Machine-learning estimates, not calculations

Cr$_{3}$C(001) [Pnma]/In(001) [I4/mmm] stack by estimated r2SCAN+rVV10 => work of separation 2.99 J/m²
CaAg(010) [Cmcm]/RuB$_{2}$(001) [Pmmn] stack by estimated r2SCAN+rVV10 => work of separation 2.93 J/m²
Ga$_{4}$GeO$_{8}$(001) [C2/m]/Ba$_{2}$ZnN$_{2}$(110) [I4/mmm] stack by estimated r2SCAN+rVV10 => work of separation 1.46 J/m²
Co$_{2}$FeAl(111) [Fm$\bar{3}$m]/Ti$_{5}$Si$_{4}$(100) [P4$_{1}$2$_{1}$2] stack by estimated r2SCAN+rVV10 => work of separation 4.76 J/m²
FeRh(111) [Pm$\bar{3}$m]/IrGe$_{4}$(0001) [P3$_{1}$21] stack by estimated r2SCAN+rVV10 => work of separation 3.34 J/m²
Sb$_{2}$Se$_{3}$(100) [Pnma]/CaGeN$_{2}$(001) [I$\bar{4}$2d] stack by estimated r2SCAN+rVV10 => work of separation 0.68 J/m²
MgAu(110) [Pm$\bar{3}$m]/Nb$_{3}$Sn(110) [Pm$\bar{3}$n] stack by estimated r2SCAN+rVV10 => work of separation 2.9 J/m²
Mo(100) [Im$\bar{3}$m]/CaWO$_{4}$(001) [I4$_{1}$/a] stack by estimated r2SCAN+rVV10 (remark: this method failed a lab check: work of separation) => work of separation 1.76 J/m²
LiPd(10$\bar{1}$1) [P$\bar{6}$m2]/SiO$_{2}$(10$\bar{1}$0) [P3$_{2}$21] stack by estimated r2SCAN+rVV10 (remark: this method failed a lab check: work of separation) => work of separation 3.22 J/m²
HfIr$_{3}$(111) [Pm$\bar{3}$m]/NdCd(110) [Pm$\bar{3}$m] stack by estimated r2SCAN+rVV10 => work of separation 3.43 J/m²
Sm$_{2}$O$_{2}$S(0001) [P$\bar{3}$m1]/Li$_{2}$Te(111) [Fm$\bar{3}$m] stack by estimated r2SCAN+rVV10 => work of separation 0.56 J/m²
Ti$_{2}$AlN(0001) [P6$_{3}$/mmc]/CaP(10$\bar{1}$0) [P$\bar{6}$2m] stack by estimated r2SCAN+rVV10 (remark: this method failed a lab check: work of separation) => work of separation 2.94 J/m²